Predictions of a model fitted to DFT for materials that may not exist

Formula; Space group; Case; Method; Remark; Result
BaRh4Se8; C2/m; -; ML-HSE; -; electronic permittivity 14
Hf7Cu10; Cmce; -; ML-r²SCAN, quasi-harmonic to first order; -; mean linear thermal expansion at 300 K by r2SCAN 10 10⁻⁶/K
a-Ge–Al–O (29.9 at.% Ge, 4.1 at.% Al and 66 at.% O); -; -; ML-r²SCAN+rVV10; a learned potential made the glass; density 3.6 g/cm³
Ag2GaAlO4; P-3m1; La_Ag defect; ML-HSE; further charges may be stable; transition level above valence band (+1/0) 2.3 eV
amorphous ZrO2 covered by crystalline Ti3Tl, with 2 O/nm² at the interface; -; -; ML-r²SCAN; a learned potential made the glass; unrelaxed work of separation 3.9 J/m²
interface of LaAl0.25Y0.75O3 with LaSc0.25In0.75O3 grown on BaTiO3(001); -; -; an ML model of a dielectric-dependent hybrid + spin-orbit coupling; this method failed a lab check; hole barrier from the first layer into the second -0.1 eV
Li4WO5; I4/m; O_i defect, in the growth that favours it most; ML-r²SCAN with HSE06 band edges; further charges may be stable; formation energy with Fermi level in mid gap 3.0 eV
Mg4BiPO; I4mm; -; ML-r²SCAN; without LO-TO splitting; highest zone-center phonon 439 cm⁻¹
PtTe/1L MoSSe (S side down) contact; -; -; ML-r²SCAN+rVV10; -; unrelaxed work of separation 0.3 J/m²
Ca2Pt3O8(0001) (R-3m)/AlInN2(010) (Pmc21) [wurtzite (10-10)] heterostructure; -; -; ML-r²SCAN+rVV10 with HSE06 band edges; -; valence offset (film less substrate) -0.5 eV
Ca4FeTiO8; Cmmm; at 300 K; ML-r²SCAN+U; -; isotopically pure lattice thermal conductivity 4 W/(m K)
iron(II,III) sulfide (Fe3S4); R-3; (12-32) facet; ML-BEEF-vdW, on RPBE's structures; -; adsorption energy of OH by BEEF-vdW 0.5 eV
TaV4Ir; Cm; -; ML-HSE; -; predicted band gap 0.0 eV
K2ReO6; P21/c; -; ML-r²SCAN and HSE06; -; electronic permittivity 2.8
β-BaMo2TeO9; -; -; ML-r²SCAN; -; mean lattice thermal conductivity with one isotope of each element at 300 K by the Boltzmann equation in r2SCAN 1.1 W/(m K)
Sm8Sb3O8; C2/m; V_O[0] defect, O-rich; ML-r²SCAN; -; formation energy 6.3 eV